Surrogate-model predictions

{"formula": "Sc2O3", "sg": "Ia-3", "case": "vacancy-mediated S diffusion, bixbyite, on O's site, paired with a vacancy of O, charge +2", "xc": "estimated r2SCAN", "migration barrier [eV]": 2.06}
{"formula": "SiC", "sg": "F-43m", "case": "In hopping via vacancies, 3C, on Si's site, paired with a vacancy of Si, charge +1", "xc": "ML-r2SCAN", "rate-limiting migration barrier [eV]": 6.83}
{"formula": "YOF", "case": "interstitial Ta atoms, q = +5, rhombohedral", "xc": "ML-r2SCAN", "migration barrier [eV]": 2.57}
{"formula": "CdTe", "case": "mobile interstitial Be in charge state +2, zinc-blende", "xc": "surrogate r2SCAN", "diffusion barrier [eV]": 0.66}
{"formula": "hexagonal La2O3", "case": "Mg interstitial, q = 0", "xc": "ML-estimated HSE06", "migration enthalpy [eV]": 0.8}
{"formula": "TiO2", "sg": "P42/mnm", "case": "+3 state of mobile interstitial Mn, rutile", "xc": "estimated r2SCAN", "activation energy for migration [eV]": 1.17}
{"formula": "α-Al2O3", "case": "Ge on interstitial sites [+2]", "xc": "ML-predicted r2SCAN", "kinetic barrier to long-range diffusion [eV]": 2.43}
{"formula": "AlAs", "sg": "F-43m", "case": "Mo interstitial carrying total charge +2, zinc-blende", "xc": "ML-HSE06", "migration enthalpy [eV]": 1.46}
{"formula": "rutile GeO2", "case": "-2 state of C_int", "xc": "ML-predicted HSE06", "migration barrier [eV]": 1.8}
{"formula": "GaP (gallium monophosphide)", "case": "migration of the vanadium interstitial, q=+2", "xc": "surrogate r2SCAN meta-GGA", "migration barrier [eV]": 1.41}
{"formula": "GaAs", "sg": "F-43m", "case": "interstitial Ge diffusion, zinc-blende, charge +4", "xc": "surrogate HSE06", "kinetic barrier to long-range diffusion [eV]": 1.71}
{"formula": "BeO", "case": "+1 state of Nb_Be + V_Be complex, wurtzite", "xc": "ML-predicted r2SCAN", "energy barrier for diffusion (excluding formation) [eV]": 2.78}